Surrogate-model predictions

Nb3Sn (111) (Pm-3n)/RuAl (111) (Pm-3m) interface | estimated r²SCAN+rVV10 | work of separation per unit area 6.03 J/m2
Ti3AlN (110) (Pm-3m)/GeTe (110) (Fm-3m) interface | estimated r²SCAN+rVV10 (remark: this method failed a lab check: work of separation) | work of separation per unit area 3.4 J/m2